Machine-learning estimates, not calculations

HfO2 (Pca21), B migration by the interstitial mechanism, polar orthorhombic, charge -3 by ML-predicted hybrid DFT (HSE06) → migration barrier 1.57 eV
θ-Al₂O₃, P interstitial migration, q = +1 by estimated DFT (r2SCAN) → migration barrier 0.54 eV
GaP (F-43m), Pd migration by the interstitial mechanism, zinc-blende, charge 0 by surrogate DFT (r2SCAN) → migration barrier 0.47 eV
ZnTe, N interstitial migration, q = -3 by ML-estimated DFT (r2SCAN) → migration barrier 1.41 eV
4H-SiC, Co interstitial migration, q = +1 by ML-hybrid DFT (HSE06) → migration barrier 2.23 eV
CaF2 (Fm-3m), Se migration by the vacancy mechanism, fluorite-type, on F's site, paired with a vacancy of F, charge -2 by surrogate DFT (r2SCAN) → migration barrier 2.83 eV
WSe2 (P63/mmc), Ga migration by the interstitial mechanism, bulk 2H, charge +1 by ML-DFT (r2SCAN) → migration barrier 1.39 eV